crystal; space group; case; method; remark; result
rhenium triiodide (ReI₃); P2₁/m, #11; I-site Pd; ML-r2SCAN+rVV10 with HSE06 band edges; further charges may be stable; transition level ε(+/0) measured from the VBM 0.23 eV
Lu; Im-3m; dilute W solute; ML-DFT (r2SCAN); -; impurity solution energy relative to its pure element 1.77 eV
Mg₄ZrZn₂Rh₄; I4/mmm, #139; -; ML-DFT (r2SCAN); -; K0 105 GPa
lithium orthotantalate (Li₃TaO₄); P2/c, #13; native O interstitial; ML-hybrid DFT (HSE06); further charges may be stable; transition level ε(+/0) measured from the VBM 1.33 eV
nickel orthotitanate (Ni₂TiO₄); Fd3̄m, #227; (111) surface, from the bulk band edges; ML-DFT (r2SCAN); -; IP 4.48 eV
Cd3BeS4; P-43m; Fe on Cd's site, in the growth that favours it most; ML-r2SCAN with HSE06 band edges; further charges may be stable; E_form (EF at midgap) 0.13 eV
amorphous Al-Hf-Sr-Nb-O (cation ratio Al:Hf:Sr:Nb = 38:37:22:3); -; -; ML-r2SCAN+rVV10; a learned potential made the glass; Young's modulus 108 GPa
La₃In/GaP(100) interface; -; -; ML-DFT (r2SCAN); -; interface energy -2.05 J m-2
amorphous Ta₀.₈P₀.₂O₂.₅–MoS₂ monolayer interface; -; -; ML-r2SCAN with hybrid band edges; "a learned potential made the glass; this method failed a lab check"; conduction-band offset ΔEc (Ta₀.₈P₀.₂O₂.₅ relative to MoS₂) 1.03 eV
Cs₃Ti₁₅Te₁₇; P6₃/m, #176; -; ML-r2SCAN+rVV10; -; predicted energy band gap 0.00 eV
amorphous Hf52Si40La8 oxide; -; -; ML-DFT (r2SCAN); a learned potential made the glass; dielectric constant κ (static) 11.8
TiAl3 on GaAs(001); -; -; ML-r2SCAN with HSE06 band edges; this method failed a lab check; n-type barrier height 0.44 eV
LaY3V4O16; P-42m; Y migration by the vacancy mechanism, charge: 3, path: the easiest; ML-HSE06 on a learned potential's paths; -; migration barrier Em 2.48 eV
spinel ZnCr₂O₄(110) deposited on cubic PbTiO₃(110); -; -; ML-r2SCAN+rVV10 with HSE06 band edges; -; VBO (ZnCr₂O₄ − PbTiO₃) 0.27 eV
amorphous Ta-Zr-Hf-O (cation ratio Ta:Zr:Hf = 40:36:24); -; -; ML-DFT (r2SCAN); a learned potential made the glass; dielectric constant κ (static) 20.4
Al₂Si₂Ni₅Sb₂Pd₅; R3m, #160; -; ML-DFT (r2SCAN); -; E_f -0.49 eV/atom
CrIr₂O₇; C2/c, #15; (100) surface; ML-r2SCAN+rVV10; -; electron work function 6.70 eV
GaAs₁₋ₓSbₓ (x = 0.4375)/InₓGa₁₋ₓP (x = 0.875), pseudomorphic on AlAs(001); -; -; ML-HSE06+SOC; this method failed a lab check; VBO (GaAs₀.₅₆₂₅Sb₀.₄₃₇₅ − In₀.₈₇₅Ga₀.₁₂₅P) 0.90 eV
Mo3Cd on amorphous SiO2; -; -; ML-DFT (r2SCAN); a learned potential made the glass; W_sep (unrelaxed) 0.56 J m-2
amorphous Ga0.9Mg0.1O0.88N0.38 on GaN; -; -; ML-r2SCAN with hybrid band edges; "a learned potential made the glass; this method failed a lab check"; conduction-band offset ΔEc (Ga₀.₉Mg₀.₁O₀.₈₈N₀.₃₈ relative to GaN) 0.14 eV
PtF4; Fdd2; interstitial Li; ML-hybrid DFT (HSE06); further charges may be stable; transition level ε(+/0) measured from the VBM 2.25 eV
SrGaAg₅Sn₃; C2/m, #12; -; ML-DFT (r2SCAN); -; Drude plasma energy ħΩ_p 4.41 eV
gallium arsenate (GaAsO₄); Pnma, #62; (010) surface; ML-DFT (r2SCAN); -; IP 8.77 eV
MgBe₂O₃; Imm2, #44; (100) surface; ML-DFT (r2SCAN); -; surface energy 1.19 J m-2
HfGa₃/InGaAs₂(110) interface; -; -; ML-r2SCAN with HSE06 band edges; this method failed a lab check; n-type barrier height -0.10 eV
amorphous Si64Ta22La14 oxynitride with 22% N; -; -; ML-DFT (r2SCAN); a learned potential made the glass; formation energy E_f -2.56 eV/atom
MoTe₂ monolayer/Pt₃Sn(111); -; -; ML-r2SCAN+rVV10 with HSE06 band edges; this method failed a lab check; n-type barrier height 0.67 eV
selenium monoxide (SeO); Fddd, #70; (010) surface, from the bulk band edges; ML-r2SCAN+rVV10; -; IP 5.75 eV
Mn₃SbS; Pm3̄m, #221; Mn–Sb antisite pair, charge: 0; ML-DFT (r2SCAN); -; energy cost of swapping two nearby atoms 3.40 eV
cubic ZrN(100)/orthorhombic Sr₂Sn(100); -; -; ML-r2SCAN+rVV10 with HSE06 band edges; this method failed a lab check; n-type barrier height 0.08 eV
CrMnAlSi₃; Amm2, #38; -; ML-DFT (r2SCAN); -; K0 190 GPa
TiPdGe/BeTe(001) interface; -; -; ML-r2SCAN with HSE06 band edges; this method failed a lab check; n-type barrier height 1.77 eV